# Predictions of a model fitted to DFT for materials that may not exist (not first-principles results)

Within ML-r2SCAN, Al₇AgBa₂ [P-4m2, No. 115] is found to have an electron-phonon resistivity at 300 K of 29 uOhm cm.

CuNb₅B₂ [I4/mcm, No. 140] was studied in ML-r2SCAN, quasi-harmonic to first order, where its direction-averaged linear expansion coefficient αL(300 K) computed with the r2SCAN functional equals 6 ×10⁻⁶ K⁻¹.

Within ML-r2SCAN, C₇H₁₄O₆P₂ [C2/c, No. 15] (remark: without LO-TO splitting) is found to have a highest Γ-point phonon frequency of 3173 cm⁻¹.

A neutral Zn vacancy in MoTi₂ZnO₈ [P2/c, No. 13] (Zn-rich limit) was studied in ML-r2SCAN+U, where its energy of formation equals 6.5 eV.

Within ML-HSE06, a-Ta₀.₃₆Si₀.₃₄La₀.₃O₂.₀₃ (remark: a learned potential made the glass) is found to have a predicted Eg including tail states of 5.2 eV.

TaKF₃ [Pm-3m, No. 221] was studied in ML-r2SCAN+U, where its ΔHf equals -2.8 eV per atom.

Within ML-r2SCAN+rVV10, NaCl(001) (rock salt structure) with a Rh(111) overlayer (remark: this method failed a lab check) is found to have a work of separation (WoS) of 0.5 J m⁻².

Within ML-r2SCAN+rVV10, Tl₂OHCl [P2₁/m, No. 11] is found to have a CBM effective mass of 0.4 m_0.